Estimates from a network trained on simulations for real and hypothetical materials (not first-principles results).

When YTaO4(−111) covered by RuAl(110) is calculated with ML-r²SCAN+rVV10 (remark: this method failed a lab check), the work of separation is 1.2 J/m².